Machine-learning estimates for real and hypothetical materials:

| formula | space group | system | method | remark | result |
|---|---|---|---|---|---|
| interface of AlGaAs (25% Al) with In0.5625Al0.125Ga0.3125P, coherently strained to (001)-oriented GaAs | - | - | ML-HSE06 with spin–orbit coupling | this method failed a lab check | electron barrier from the first layer into the second 0.00 eV |
| bilayer V2NiSe4 | - | - | ML-r2SCAN+rVV10 | this method failed a lab check | work of separation 0.375 J/m² |
| V6GaSn(101) surface | P-42m | - | ML-r²SCAN | - | work function 4.15 eV |
| Cu3Au(111) on Nb2O5(100) (B-type pentoxide structure) | - | - | ML-r2SCAN+rVV10 | this method failed a lab check | work of separation 0.79 J/m² |
| Sn2PtO3F9 | Fdd2 | - | ML-HSE | - | electronic permittivity 2.96 |
| Mg2Sn3Se8 | P-3m1 | antisite magnesium on the selenium sublattice, in the growth environment that most promotes this defect | ML-r2SCAN+rVV10 with HSE06 band edges | further charges may be stable | formation energy with Fermi level in mid gap 1.14 eV |
| gamma0-lithium magnesium orthosilicate | - | - | ML-r²SCAN | without LO-TO splitting | highest zone-center phonon frequency 987 cm⁻¹ |
| SiC3(10-16) surface | P6_3mc | - | ML-r²SCAN | - | ionization potential 5.13 eV |
| LaCu2Si2 | I4/mmm | - | ML-PBEsol with spin–orbit coupling | - | resistivity at 300 K 12.9 μΩ cm |
| Sr2CaS3 | P63/mmc | - | ML-r2SCAN+rVV10 | - | formation energy -2.44 eV per atom |
| Y8Ga3Se4S | R-3m | - | ML-r²SCAN | - | bulk modulus 70 GPa |
| Au(001) on GeO2(101) (rutile structure) | - | - | ML-r2SCAN+rVV10 with HSE06 band edges | - | electron barrier 0.64 eV |
| amorphous As47Nb53 | - | - | ML-r2SCAN+rVV10 | a learned potential made the glass | density 7.14 g/cm³ |
| CaHf2In9N4 | R-3m | - | ML-r²SCAN | - | bulk modulus 73 GPa |
| Cu3Au(111)/LaInO3(010) (orthorhombic perovskite structure) | - | - | ML-r2SCAN+rVV10 | this method failed a lab check | work of separation 1.88 J/m² |
| orthorhombic SiS2(010) with a cubic Pd(100) overlayer | - | - | ML-r2SCAN+rVV10 | this method failed a lab check | work of separation 1.29 J/m² |
| Pb2(LaO3)Br | P321 | - | ML-r²SCAN | - | electronic permittivity 4.54 |
| AgAlTe2 | I-42d | Ag migration by the vacancy mechanism, charge: 1, path: the easiest | ML-r2SCAN+rVV10 on a learned potential's paths | - | migration barrier 0.50 eV |
| Zr2RhIr5 | Pbam | - | ML-r²SCAN | - | predicted band gap 0.00 eV |
| GaAs amorphous alloy (atomic ratio Ga:As = 65:35) | - | - | an ML model of a learned potential | - | density 4.80 g/cm³ |
| cubic RbF(100) with a cubic ThGe(100) overlayer | - | - | ML-r2SCAN+rVV10 | this method failed a lab check | work of separation 0.54 J/m² |
| Sc3ReO | Pm-3m | - | ML-r²SCAN | - | formation energy -1.33 eV per atom |
| rhombohedral RbErS2(0001) with a tetragonal Ba4As2O(101) overlayer | - | - | ML-r2SCAN+rVV10 | this method failed a lab check | work of separation 0.78 J/m² |
| monolayer MoTe2 on Ag(111) | - | - | ML-r2SCAN+rVV10 with HSE06 band edges | this method failed a lab check | electron barrier 0.42 eV |
| Mg3SeS2(111) surface | C2/c | - | ML-r2SCAN+rVV10 | - | ionization potential 5.67 eV |
| Dy2Y4Ga9Ni21 | P1 | - | ML-r²SCAN | 4f levels left out | predicted band gap 0.00 eV |
| CaIrAg2 | R3 | (10-17) surface | ML-r²SCAN | - | work function 3.54 eV |
| rhombohedral MgPdF6(0001) with a TaN(10-10) (P-62m) overlayer | - | - | ML-r2SCAN+rVV10 | this method failed a lab check | work of separation 5.48 J/m² |
| F-43m SiC(110) on Fm-3m Li2S(111) | - | - | ML-r2SCAN+rVV10 with HSE06 band edges | - | valence offset (film less substrate) 0.55 eV |
| SiH4LiN3 | P2_1/c | - | ML-r2SCAN and r2SCAN+rVV10 | - | electronic permittivity 2.89 |
| RbSr2AsI2 | P3 | - | ML-r²SCAN | - | shear modulus 10.8 GPa |
| AgBe2InTe4 | I-4 | - | ML-HSE | - | electronic permittivity 7.84 |